# Approximate values from a learned model (not simulated directly)

According to ML-r²SCAN+rVV10, amorphous Li0.37Si0.25Sc0.21Hf0.17O1.34 (remark: a learned potential made the glass) has a Young's modulus of 98 GPa.
At the ML-r²SCAN+rVV10 level, amorphous Ge23In16S26Se35 (remark: a learned potential made the glass) shows a Young's modulus of 27 GPa.
According to ML-r²SCAN+rVV10, amorphous Ge16Nb26Se58 (remark: a learned potential made the glass) has a Young's modulus of 33 GPa.
According to ML-r²SCAN+rVV10, amorphous Y51Sc40Ta9 oxide (remark: a learned potential made the glass) has a Young's modulus of 123 GPa.